Machine-learning estimates, not calculations

Compound, Theory, Remark, Work of separation [J m⁻²]
hafnium (0001) deposited on litharge-structured lead(II) oxide (001), ML-predicted r2SCAN+rVV10, this method failed a lab check: a work of adhesion's change between two substrates, 0.88
Pm-3m MgPd(111) on I4/m Hf5Te4(110), ML-predicted r2SCAN+rVV10, -, 1.74